Surrogate-model predictions

{"formula": "TaSe3 (001) [P2_1/m] covered by YAg (110) [Pm-3m]", "xc": "ML-r2SCAN+rVV10", "interface separation energy [J/m^2]": 2.13}
{"formula": "YTaO4 (11-1) [P2/c] covered by Ag2O (100) [Pn-3m]", "xc": "ML-r2SCAN+rVV10", "interface separation energy [J/m^2]": 1.22}
{"formula": "PtGe2 (010) [Pnnm] covered by FePt (001) [P4/mmm]", "xc": "ML-r2SCAN+rVV10", "interface separation energy [J/m^2]": 3.28}
{"formula": "SrNb4O6 (001) [P4/mmm] covered by V2GaC (10-10) [P6_3/mmc]", "xc": "ML-r2SCAN+rVV10", "interface separation energy [J/m^2]": 0.78}
{"formula": "TaSb2 (001) [C2/m] covered by ZrB12 (110) [Fm-3m]", "xc": "ML-r2SCAN+rVV10", "interface separation energy [J/m^2]": 3.52}
{"formula": "PtS (100) [P4_2/mmc] covered by KHoS2 (0001) [R-3m]", "xc": "ML-r2SCAN+rVV10", "interface separation energy [J/m^2]": 0.9}
{"formula": "P63/mmc Sr(10-11) on I4/mmm ZrH2(112)", "xc": "ML-r2SCAN+rVV10", "interface separation energy [J/m^2]": 1.39}
{"formula": "LuIr2 (111) [Fd-3m] covered by Hf (0001) [P6_3/mmc]", "xc": "ML-r2SCAN+rVV10", "interface separation energy [J/m^2]": 6.01}
{"formula": "Si (110) [Fd-3m] covered by MnPt (110) [P4/mmm]", "xc": "ML-r2SCAN+rVV10", "remark": "this method failed a lab check: work of separation", "interface separation energy [J/m^2]": 3.17}
{"formula": "RbTbS2 (10-14) [R-3m] covered by PtGe2 (110) [Pnnm]", "xc": "ML-r2SCAN+rVV10", "remark": "this method failed a lab check: work of separation", "interface separation energy [J/m^2]": 0.67}
{"formula": "Im-3m V(110) on I4/mcm Ni2B(101)", "xc": "ML-r2SCAN+rVV10", "interface separation energy [J/m^2]": 5.01}
{"formula": "HoS (100) [Fm-3m] covered by In (001) [I4/mmm]", "xc": "ML-r2SCAN+rVV10", "interface separation energy [J/m^2]": 1.08}
{"formula": "PdSb2 (100) [Pa-3] covered by WB (001) [I4_1/amd]", "xc": "ML-r2SCAN+rVV10", "interface separation energy [J/m^2]": 1.98}
{"formula": "AlInP2 (100) [P-4m2] [zincblende (110)] covered by Cu2HgGeS4 (001) [I-42m]", "xc": "ML-r2SCAN+rVV10", "interface separation energy [J/m^2]": 0.62}
{"formula": "P63/mmc Ru2B3(10-10) on R-3m PtCoO2(01-12)", "xc": "ML-r2SCAN+rVV10", "interface separation energy [J/m^2]": 3.53}
{"formula": "P42/mnm CoGa3(001) on Pm-3m CsAu(100)", "xc": "ML-r2SCAN+rVV10", "remark": "this method failed a lab check: work of separation", "interface separation energy [J/m^2]": 1.44}